Throughout this document, values are a machine-learned model's estimates of what the named functional would produce, not calculations or measurements. Some random noise has been added.

Within estimated HSE06, the association energy (energy released on pairing, with all species neutral) for the Fe_i defect captured by the V_Se defect in WSe2 (P63/mmc) comes to about 1.8 eV.
At the estimated r2SCAN level, the relaxed work of separation for Ga(010)/molybdenum disilicide-type WSi2(001) with H at an areal density of 6.5 nm^-2 between film and substrate (remark: not checked against measurements) is about 1.6 J/m2.
Entry for the Sb(0001)/LaPO4(010) (monazite structure) interface with 5.4e14 H atoms per square centimetre (remark: this method failed a lab check: a work of adhesion's change between two substrates): estimated r2SCAN+rVV10 work of separation after relaxation = 0.3 J/m2.
We consider the 1NN complex of a single Zr interstitial with one C atom in an interstitial position in θ-Al2O3, for which the estimated HSE06 binding energy (drop in energy from two distant neutral defects to one neutral pair) is 4.8 eV.
Evaluating the bulk-to-interface segregation energy for an extra Hf atom between lattice sites placed at the CaSi (CrB type)-on-Si(110) interface (remark: an idealized interface) with estimated r2SCAN gives about -1.2 eV.
If estimated r2SCAN is used for the Mo interstitial at the buried interface of amorphous Sn0.6Zn0.4O1.6-covered Si(001) (remark: an idealized interface; a learned potential made the glass), the resulting segregation energy (dopant energy at the best interface site minus that inside the semiconductor) is about 0.2 eV.
For the defect formed when a single vacancy captures one vanadium atom in an interstitial position in germanium, the estimated HSE06 pairing energy (isolated neutral defects minus neutral pair, positive if bound) is 2.7 eV.
Estimated HSE06 | a single B2Mg2V defect in germanium | total neutral-cluster binding energy | about 1.9 eV
